Estimates for ideal, clean interfaces

At the surrogate r²SCAN+rVV10 level, Pt(001) on Ta2Si(101) (CuAl2 structure) (remark: this method has passed no lab check, and failed one on pairs that react) shows a work of separation of 5.34 J/m². According to surrogate r²SCAN+rVV10, an Im-3m K (110)/Fm-3m ScB12 (110) stack has a work of separation of 1.54 J/m². At the surrogate r²SCAN+rVV10 level, P4/mmm CuAu(101) on P63/mmc Os(10-11) shows a work of separation of 4.22 J/m². At the surrogate r²SCAN+rVV10 level, the Sc (0001)/Ta2C (01−12) interface (remark: this method has passed no lab check, and failed one on pairs that react) shows a work of separation of 3.62 J/m². At the surrogate r²SCAN+rVV10 level, a R-3m Ti8C5 (0001)/I41md NbAs (101) stack shows a work of separation of 4.04 J/m². According to surrogate r²SCAN+rVV10, a Pm-3n Nb3Ge (100)/P4/mbm RbAlF4 (001) stack (remark: this method failed a lab check: work of separation) has a work of separation of 0.29 J/m². At the surrogate r²SCAN+rVV10 level, a Pm-3m ZrRu (100)/P63/mmc TiSe (10-10) stack shows a work of separation of 2.96 J/m². According to surrogate r²SCAN+rVV10, a P6/mmm VB2 (10-11)/Pm-3n V3Sn (110) stack has a work of separation of 5.25 J/m².